Rough figures, taken from calculations and perturbed at random

We ran approximate HSE06 on Al on the Si sublattice as a nearest neighbour of the H interstitial in hafnon, HfSiO4 and found that its E_B (neutral) is 5.76 eV. We ran approximate HSE06 on Sn occupying one Hf site as a nearest neighbour of substitutional La on the Hf site in monoclinic HfO2 and found that its energy of the 0/-1 transition above the valence band top is 0.91 eV. When the F_O substitutional defect with a single Al atom replacing Hf as its nearest neighbour in HfZrO4 [Pc] (an ordered alloy) is calculated with approximate HSE06, the binding energy evaluated at mid-gap is 0.71 eV. When the Zr_Al substitutional defect and substitutional Hf on the Al site side by side in wurtzite AlN [P63mc] is calculated with approximate HSE06, the charge-conserving binding energy for Hf_Al(0) + Zr_Al(-1) → Hf_Al–Zr_Al(-1) is 1.86 eV.